ML-r2SCAN meta-GGA gives Y₉Ti₁₄B₆Ir₆ in #146 an average interband contribution to Im(ε) in the 800–2500 nm range of 37.9.

ML-r2SCAN meta-GGA gives AgAlSn₃ in #12 an average interband contribution to Im(ε) in the 800–2500 nm range of 69.1.